Machine-learning estimates, not calculations

Compound & Method & Remark & Work of separation [J m⁻²] \\
\hline
Cmcm ZrSi2(021) on Cmcm TiSi2(010) & surrogate r2SCAN+rVV10 & - & 2.7 \\
P6/mmm YCo5(10-10) on P42/mnm MoO2(101) & surrogate r2SCAN+rVV10 & - & 2.5 \\
monoclinic MnPS3 (001) with a trigonal SrMg2N2 (0001) overlayer & surrogate r2SCAN+rVV10 & - & 0.62 \\
cubic LuPd (100) with a cubic MgAg (100) overlayer & surrogate r2SCAN+rVV10 & - & 3.14 \\
trigonal CaZn2As2 (10-11) with a hexagonal GaN (10-10) overlayer & surrogate r2SCAN+rVV10 & - & 1.11 \\
hexagonal CaP (10-10) with a tetragonal Hf5Te4 (110) overlayer & surrogate r2SCAN+rVV10 & this method failed a lab check: work of separation & 1.56 \\
orthorhombic CaNb2O4 (100) with a cubic ScPt3 (110) overlayer & surrogate r2SCAN+rVV10 & this method failed a lab check: work of separation & 2.21 \\
cubic Mg2Sn (111) with a trigonal SiO2 (01-11) overlayer & surrogate r2SCAN+rVV10 & - & 1.25 \\